Fr3O4I (No. 1) by ML-HSE06 -> predicted minimum direct band gap 3.8 eV
K7OI4 (No. 12) by ML-HSE06 -> predicted minimum direct band gap 1.4 eV
BaMgGeTe4 (No. 82) by ML-HSE06 -> predicted minimum direct band gap 1.5 eV
Sr5CaO6 (No. 26) by ML-r²SCAN -> predicted minimum direct band gap 3.9 eV
NbCO4 (No. 136) by ML-r²SCAN -> predicted minimum direct band gap 1.1 eV
SrGd2B2H14 (No. 1) by ML-HSE06 -> predicted minimum direct band gap 4.2 eV
LiGeCl3 (No. 160) by ML-r²SCAN+rVV10 -> predicted minimum direct band gap 3.6 eV
Na2LiHoO4 (No. 10) by ML-r²SCAN (remark: 4f levels left out) -> predicted minimum direct band gap 3.5 eV
CuSr2F6 (No. 14) by ML-r²SCAN+U -> predicted minimum direct band gap 2.9 eV
Ba2CuPtPd2F14 (C2/c) by ML-r²SCAN+U -> predicted minimum direct band gap 1.5 eV
RbScGeS3 (P21/m) by ML-r²SCAN+rVV10 -> predicted minimum direct band gap 1.3 eV
Gd3Y5O12 (P1) by ML-r²SCAN -> predicted minimum direct band gap 4.4 eV
GaIrO3 (Pca21) by ML-HSE06 -> predicted minimum direct band gap 3.0 eV
K2TlFrI4 (No. 10) by ML-r²SCAN+rVV10 -> predicted minimum direct band gap 3.8 eV
C32H28I2O6S2 (No. 62) by ML-r²SCAN+rVV10 -> predicted minimum direct band gap 2.1 eV
LuP3O9 (lutetium metaphosphate) (No. 165) by ML-r²SCAN -> predicted minimum direct band gap 6.4 eV
CaSr2Br6 (No. 12) by ML-HSE06 -> predicted minimum direct band gap 5.7 eV
NaCrGa2Se6 (No. 2) by ML-r²SCAN+rVV10 -> predicted minimum direct band gap 0.5 eV
SbGe3N3 (No. 186) by ML-HSE06 -> predicted minimum direct band gap 2.1 eV
TlICl (No. 139) by ML-r²SCAN+rVV10 -> predicted minimum direct band gap 2.0 eV
FeSeS (No. 14) by ML-HSE06 -> predicted minimum direct band gap 2.2 eV
SrNdAlGeO6 (No. 15) by ML-HSE06 (remark: 4f levels left out) -> predicted minimum direct band gap 5.5 eV
SrPb2SeS2 (No. 71) by ML-r²SCAN+rVV10 -> predicted minimum direct band gap 1.5 eV
K3LiBr4 (No. 167) by ML-HSE06 -> predicted minimum direct band gap 5.5 eV
As3O2F5 (No. 71) by ML-r²SCAN+U -> predicted minimum direct band gap 4.6 eV
Ge16H28Cl2O10PtS4 (P-1) by ML-r²SCAN+rVV10 -> predicted minimum direct band gap 2.4 eV
CaAgCrTe3 (No. 11) by ML-r²SCAN+rVV10 -> predicted minimum direct band gap 0.4 eV
SrRuF6 (P-3m1) by ML-r²SCAN -> predicted minimum direct band gap 0.7 eV
K4ZnN3H3 (No. 44) by ML-HSE06 -> predicted minimum direct band gap 2.4 eV
In2SeS4 (No. 87) by ML-HSEsol -> predicted minimum direct band gap 2.8 eV
Cs3K2PuO6 (No. 12) by ML-r²SCAN -> predicted minimum direct band gap 2.1 eV
SrAl2O4 (strontium aluminate) (No. 173) by ML-r²SCAN+rVV10 -> predicted minimum direct band gap 4.7 eV